Neural-network predictions for real and hypothetical materials.

[ML-PBEsol] tetragonal V4N3(101) slab [I4/mmm]: work function = 3.62 eV
[ML-r²SCAN+rVV10] rhombohedral CdMgTe2 [R3m] (remark: without LO-TO splitting): highest zone-center phonon frequency = 254 cm-1
[ML-r²SCAN+rVV10] P42/mnm TaO2(110) on Fm-3m Co(111) (remark: this method failed a lab check): work of separation = 2.09 J/m²
[ML-r²SCAN+rVV10 with HSE06 band edges] LaAlO3(0001) [R-3c] with an InTe(110) [Fm-3m] overlayer (remark: this method failed a lab check): electron barrier = 1.62 eV
[ML-r²SCAN] Ge2N2Te [Cmc21]: formation energy = 0.05 eV/atom
[ML-r²SCAN] cubic Mn (elemental manganese) [P4_132], dilute Ru impurity: heat of solution from its element = -0.56 eV
[ML-r²SCAN] Li2AcAlSiS6 [P21/c], at 300 K: isotopically pure lattice thermal conductivity = 1.13 W/(m K)
[ML-HSE06] tetragonal Hg2Sn2In2Be2S11 [P4mm]: estimated band gap = 2.09 eV
[ML-r²SCAN] a-Hf62B24Co14 (remark: a learned potential made the glass): density = 12.68 g/cm³
[ML-r²SCAN] LiSc7BeSn14P22 [C2]: electronic permittivity = 12.9
[ML-r²SCAN] rhombohedral Ti4Mg3CaO12 [R3]: mean electron effective mass = 6.3 m_e
[ML-r²SCAN] MnPd3 [Pmmn], (011) surface: surface energy = 1.65 J/m2
[ML-r²SCAN+rVV10] ML PdSe2/Ir(111) interface: unrelaxed work of separation = 2.70 J/m²
[ML-r²SCAN] cubic SnNi2Co(110) slab [Fm-3m]: surface energy = 1.39 J/m2
[ML-r²SCAN+rVV10] W(110) on B-ended VB2(0001) (aluminium diboride structure) (remark: this method failed a lab check): work of separation = 5.74 J/m²
[ML-r²SCAN+rVV10] non-crystalline Zr0.65Si0.35O0.88N0.75 (remark: a learned potential made the glass): formation energy = -2.47 eV/atom
[ML-r²SCAN] orthorhombic C6H8MnO4S2 [P2_12_12]: mean electron effective mass = 8.8 m_e
[ML-r²SCAN] trigonal Rh16Ti2Mg2BaF2(0001) slab [P31m]: work function = 3.23 eV
[ML-r²SCAN] tetragonal Ga2Nb2Zr(310) slab [P4/mbm]: work function = 4.12 eV
[ML-r²SCAN+rVV10 with HSE06 band edges] SrCaSi(001) [Pnma]/Si(110) [Fd-3m] heterojunction, coincidence cell 2: valence offset (film less substrate) = 0.20 eV
[ML-r²SCAN] monoclinic AgRe2Tl2S6(101) slab [C2/c]: surface energy = 0.19 J/m2
[ML-r²SCAN+rVV10] P42/mnm TiO2(100) on C2/m Ni3Sn4(100) (remark: this method failed a lab check): work of separation = 1.08 J/m²
[ML-r²SCAN with HSE06 band edges] interface between YIr and SiGe(110) (remark: this method failed a lab check): electron barrier = 0.58 eV
[ML-PBEsol] tetragonal NbHfC2(103) slab [P4/mmm]: surface energy = 1.98 J/m2